Task: estimate the ML-r2SCAN with HSE06 band edges result for interstitial Cu in ZnP2 (space group P43212) (in the growth that favours it most) (remark: further charges may be stable).
Answer: E_form (EF at midgap) 1.44 eV

Q: What does ML-r2SCAN+rVV10 with HSE06 band edges give for a H interstitial defect (H_i) in tetragonal niobium oxyphosphate (growth conditions giving the lowest defect formation energy) (remark: further charges may be stable)?
A: The E_form (EF at midgap) is -0.19 eV.

Task: estimate the ML-r2SCAN with HSE06 band edges result for interstitial S (S_i) in Al4CdS7 (space group Pmn2_1, orthorhombic) (growth conditions giving the lowest defect formation energy) (remark: further charges may be stable).
Answer: E_form (EF at midgap) 1.20 eV

Task: estimate the ML-r2SCAN with HSE06 band edges result for a H interstitial defect (H_i) in WLu2O6 (space group P2/c, monoclinic) (growth conditions giving the lowest defect formation energy) (remark: further charges may be stable).
Answer: E_form (EF at midgap) 0.08 eV

Task: estimate the ML-r2SCAN with HSE06 band edges result for the Si vacancy (V_Si) in Y2Si2O7 (yttrium disilicate) (space group Fd-3m, cubic) (growth conditions giving the lowest defect formation energy) (remark: further charges may be stable).
Answer: E_form (EF at midgap) 3.04 eV

Task: estimate the ML-r2SCAN with HSE06 band edges result for Ge replacing P (Ge_P) in Ga5P3Se3 (space group Pmm2, orthorhombic) (growth conditions giving the lowest defect formation energy) (remark: further charges may be stable).
Answer: E_form (EF at midgap) 0.36 eV

Task: estimate the ML-r2SCAN+rVV10 with HSE06 band edges result for Sr replacing Hg (Sr_Hg) in HgCd2Te2S (space group Cmc2_1, orthorhombic) (growth conditions giving the lowest defect formation energy) (remark: further charges may be stable).
Answer: E_form (EF at midgap) 1.18 eV

Task: estimate the ML-r2SCAN with HSE06 band edges result for an Ir interstitial defect (Ir_i) in Pd3Nb2Se8 (space group Pbam, orthorhombic) (growth conditions giving the lowest defect formation energy) (remark: further charges may be stable).
Answer: E_form (EF at midgap) 1.87 eV

Q: What does ML-r2SCAN with HSE06 band edges give for a H interstitial defect (H_i) in TiSi2-type Al2Ru (growth conditions giving the lowest defect formation energy) (remark: further charges may be stable)?
A: The E_form (EF at midgap) is 1.80 eV.

Q: What does ML-r2SCAN with HSE06 band edges give for the Cs vacancy (V_Cs) in Cs2MoO4 (cesium molybdate) (space group Fddd, orthorhombic) (growth conditions giving the lowest defect formation energy) (remark: further charges may be stable)?
A: The E_form (EF at midgap) is 0.50 eV.

Q: What does ML-r2SCAN with HSE06 band edges give for F replacing S (F_S) in ZnLi2S2 (space group P3m1, trigonal) (growth conditions giving the lowest defect formation energy) (remark: further charges may be stable)?
A: The E_form (EF at midgap) is 0.95 eV.

Task: estimate the ML-r2SCAN with HSE06 band edges result for At replacing Te (At_Te) in RuSbTe (space group P2_1/c, monoclinic) (growth conditions giving the lowest defect formation energy) (remark: further charges may be stable).
Answer: E_form (EF at midgap) 1.60 eV

Task: estimate the ML-r2SCAN with HSE06 band edges result for La replacing Ca (La_Ca) in langasite-type NbAl3Ca3Si2O14 (growth conditions giving the lowest defect formation energy) (remark: further charges may be stable).
Answer: E_form (EF at midgap) -1.11 eV

Q: What does ML-r2SCAN+rVV10 with HSE06 band edges give for substitutional N (N_P) in P (phosphorus) (space group Cmce, orthorhombic) (growth conditions giving the lowest defect formation energy) (remark: further charges may be stable)?
A: The E_form (EF at midgap) is 1.72 eV.

Q: What does an ML model of the study of a defect (r2SCAN+rVV10, against HSE06's band edges, with one trapped carrier's self-interaction removed) give for Ge on P's site in Cs2KGaP2 (space group Ibam) (remark: further charges may be stable)?
A: The defect formation enthalpy at mid-gap EF under the growth conditions most favourable to the defect is 0.69 eV.

Q: What does ML-r2SCAN with HSE06 band edges give for Ti replacing Nb (Ti_Nb) in Fe2Nb2RbCsSe6 (space group Cm, monoclinic) (growth conditions giving the lowest defect formation energy) (remark: further charges may be stable)?
A: The E_form (EF at midgap) is 0.02 eV.

Task: estimate the ML-r2SCAN with HSE06 band edges result for the As vacancy (V_As) in LaAsO4 (lanthanum arsenate) (space group P2_1/c, monoclinic) (growth conditions giving the lowest defect formation energy) (remark: further charges may be stable).
Answer: E_form (EF at midgap) 4.83 eV

Q: What does ML-r2SCAN with HSE06 band edges give for Li replacing Sr (Li_Sr) in Sr7ThB6Te18 (space group R-3, rhombohedral) (growth conditions giving the lowest defect formation energy) (remark: further charges may be stable)?
A: The E_form (EF at midgap) is 0.38 eV.

Task: estimate the ML-r2SCAN with HSE06 band edges result for the Nb vacancy (V_Nb) in NbInSr2O6 (space group Fm-3m, cubic) (growth conditions giving the lowest defect formation energy) (remark: further charges may be stable).
Answer: E_form (EF at midgap) 3.63 eV

Q: What does an ML model of the study of a defect (r2SCAN, against HSE06's band edges) give for a Sb interstitial defect (Sb_i) in BiNbO4 (bismuth niobate) (space group P-1, triclinic) (remark: further charges may be stable)?
A: The defect formation enthalpy at mid-gap EF under the growth conditions most favourable to the defect is 1.95 eV.

Q: What does ML-r2SCAN+rVV10 with HSE06 band edges give for La on Ag's site in AgInGeTe4 (space group I-4) (in the growth that favours it most) (remark: further charges may be stable)?
A: The E_form (EF at midgap) is 2.57 eV.

Q: What does ML-r2SCAN+rVV10 with HSE06 band edges give for the S vacancy (V_S) in ThH2S (space group Pmmn, orthorhombic) (growth conditions giving the lowest defect formation energy) (remark: further charges may be stable)?
A: The E_form (EF at midgap) is 0.85 eV.

Task: estimate the ML model of the study of a defect (r2SCAN, against HSE06's band edges) result for a S interstitial defect (S_i) in La3Ga5O12 (lanthanum gallium garnet) (space group Ia-3d, cubic) (remark: further charges may be stable).
Answer: defect formation enthalpy at mid-gap EF under the growth conditions most favourable to the defect 4.42 eV

Q: What does ML-r2SCAN+rVV10 with HSE06 band edges give for a H interstitial defect (H_i) in GaIn2BiS6 (space group P2_1/m, monoclinic) (growth conditions giving the lowest defect formation energy) (remark: further charges may be stable)?
A: The E_form (EF at midgap) is 0.92 eV.